Approximate values: calculated results with some random noise added.

Within approximate HSE06, the binding energy (positive if they attract) (Re_W(+1) + v_W(-1) → Re_W–v_W(0)) for the Re-vacancy pair (ReW–VW) in 2H-tungsten disulfide (P6₃/mmc, no. 194) (remark: the donor level of Re_W is probably too deep) comes to about 0.15 eV.
With the approximate PBE0 functional, the binding energy (positive if they attract) (La_Zr(-1) + v_O(+1) → La_Zr–v_O(0)) for the La-vacancy pair (LaZr–VO) in HfZrO₄ (HZO) (Pc, no. 7, an ordered alloy) works out to 1.4 eV.
The approximate PBE0 value of the binding energy (positive if they attract) (F_O(+1) + Zr_Si(0) → F_O–Zr_Si(+1)) for the F-Zr pair (FO–ZrSi) in alpha-quartz silica is 1.2 eV.
Note on the Al-Cl pair (AlZr–ClO) in monoclinic zirconia: binding energy (positive if they attract) (Al_Zr(-1) + Cl_O(0) → Al_Zr–Cl_O(-1)) with approximate PBE0 is 1.7 eV.
Note on the P-Y pair (PSi–YZr) in zircon (ZrSiO₄): binding energy (positive if they attract) (P_Si(-1) + Y_Zr(-1) → P_Si–Y_Zr(-2)) with approximate PBE0 is -0.29 eV.
[approximate HSE06] The binding energy (positive if they attract) (Al_Si(0) + H_i(+1) → Al_Si–H_i(+1)) for the Al-H pair (Al_{Si}–Hᵢ) in zircon (ZrSiO₄) is about 0.3 eV.
Next is the Al-Al pair (AlHf–AlHf) in polar orthorhombic hafnium oxide (Pca2₁, no. 29) (remark: the host may rearrange around Al_Hf–Al_Hf(0)), where approximate HSE06 puts the binding energy (positive if they attract) (Al_Hf(0) + Al_Hf(0) → Al_Hf–Al_Hf(0)) at 1.66 eV.
Turning to the Si-Sn pair (SiGa–SnGa) in zinc-blende gallium arsenide, the approximate HSE06 binding energy (positive if they attract) (Si_Ga(+1) + Sn_Ga(+1) → Si_Ga–Sn_Ga(+2)) amounts to about 0.00 eV.
This section concerns the Ga-vacancy pair (GaAl–VO) in alpha-alumina (R3̄c, no. 167), whose binding energy (positive if they attract) (Ga_Al(0) + v_O(0) → Ga_Al–v_O(0)) in approximate PBE0 is about 1.45 eV.
This section concerns the O-vacancy pair (ON–VN) in wurtzite aluminum nitride, whose binding energy (positive if they attract) (O_N(+1) + v_N(0) → O_N–v_N(+1)) in approximate HSE06 is 0.14 eV.
Modelling the Al-Y pair (AlZr–YZr) in HfZrO₄ (HZO) (Pc, no. 7, an ordered alloy) with approximate PBE0, one finds that the binding energy (positive if they attract) (Al_Zr(-1) + Y_Zr(-1) → Al_Zr–Y_Zr(-2)) is about 0.1 eV.
In this work, the binding energy (positive if they attract) (v_O(+2) + H_i(-1) → v_O–H_i(+1)) for a vacancy of O next to interstitial H in cubic Y2O3 (Ia-3) (remark: the atom fills the vacancy) at the approximate PBE0 level is 2.5 eV.
The approximate r2SCAN result for the binding energy (positive if they attract) (v_Ge(-1) + H_i(-1) → v_Ge–H_i(-2)) of the vacancy-H pair (V_{Ge}–Hᵢ) in zinc-blende SiGe (an ordered alloy) (remark: v_Ge–H_i(-2) can rearrange into a lower defect; v_Ge(-1) can rearrange into a lower defect) is about 1.92 eV.
The approximate HSE06 binding energy (positive if they attract) (B_Si(-1) + F_i(-1) → B_Si–F_i(-2)) for the B-F pair (B_{Si}–Fᵢ) in zinc-blende SiGe (F4̄3m, no. 216, an ordered alloy) (remark: B_Si–F_i can rearrange into a lower defect; B_Si(-1) can rearrange into a lower defect; F_i can rearrange into a lower defect) is -0.76 eV.
The approximate PBE0 data give the binding energy (positive if they attract) (F_O(-1) + W_Hf(-4) → F_O–W_Hf(-5)) for the F-W pair (FO–WHf) in HfZrO₄ (HZO) (Pc, no. 7, an ordered alloy) (remark: some electrons of F_O–W_Hf(-5) may be the host's own; F_O–W_Hf(-5) may not be converged; some electrons of W_Hf(-4) may be the host's own) as 0.99 eV.
